Neither calculated nor measured, every value below is a machine-learned model's estimate of what the named method would find. Some random noise has been added.

Estimated pair binding energy (neutral pair from neutral constituents, positive = bound) for S on Ge's site next to interstitial Hf in zinc-blende SiGe (F-43m, an ordered alloy) (ML-HSE): 1.66 eV.
For the binding energy (positive if they attract) (between neutral defects) of Zn on Si's site next to interstitial Ag in zinc-blende SiGe (F-43m, an ordered alloy), ML-HSE yields 1.7 eV.
The ML-HSE value of the incremental binding energy (separate cluster and interstitial minus the combined complex, all neutral) for a cluster of four In substituted next to a vacancy in Si with a single titanium interstitial attached is 1.08 eV.
Going by ML-HSE, the binding energy (positive if they attract) (between neutral defects) for an yttrium–antimony defect pair (Y_Si–Sb_Si) in zinc blende Si0.5Ge0.5 (F-43m, No. 216, alloy in an ordered configuration) should be 1.7 eV.
Estimated incremental binding energy (separate cluster and interstitial minus the combined complex, all neutral) for an extra sulfur atom between lattice sites trapped by a dopant-vacancy complex of composition Zn3V in elemental silicon (ML-HSE): 5.68 eV.
ML-HSE | interstitial silver attached to a single P3V defect in Si-I (remark: all defects neutral) | binding energy of the added interstitial | about 4.3 eV
If you need the complex binding energy for neutral defects (positive if bound) for Ca on Si's site next to Cr on Si's site in diamond cubic Si (Fd-3m), ML-HSE gives 2.57 eV.
At the ML-HSE level, the pairing energy for neutral defects (positive = bound) for a nearest-neighbor Zn(i)–Ta(i) pair in zinc-blende Si0.5Ge0.5 (an ordered alloy) is about 1.1 eV.
As for the Sr–Fe complex (Sr$_{\mathrm{Ge}}$–Fe$_{\mathrm{Ge}}$) in diamond-cubic germanium, the binding energy (positive if they attract) (between neutral defects) with ML-HSE comes out at about 1.5 eV.
ML-HSE binding energy of the complex for neutral defects (energy cost of separating the pair) for Cd_Si–Mg_Si in silicon: 1.3 eV.
The short answer is that the ML-HSE binding energy (positive if bound) for neutral defects for Ta on Si's site next to interstitial Pt in zinc-blende SiGe (F-43m, an ordered alloy) is 1.3 eV.
[ML-HSE] The binding energy Eb (neutral pair from neutral constituents, > 0 is attractive) for a C–Cd defect pair (C_{Si}–Cd_{Ge}) in zinc-blende SiGe (long-range-ordered alloy) is 0.9 eV.
The pair binding energy for neutral defects (energy cost of separating the pair) for the Au_i–Zr_i center in zinc-blende SiGe (alloy with ordered site occupancy), according to ML-HSE, is about 1.9 eV.
The ML-HSE value of the attachment energy (one extra neutral interstitial joining a neutral cluster, positive if bound) for the defect in α-germanium made by adding the ruthenium interstitial to a complex of one vacancy and one S on adjoining lattice sites is 3.60 eV.
